{"formula": "Cs2Mg2SnTe4", "sg": "I41", "xc": "ML-r2SCAN+rVV10", "hole eff. mass [m_0]": 1.00}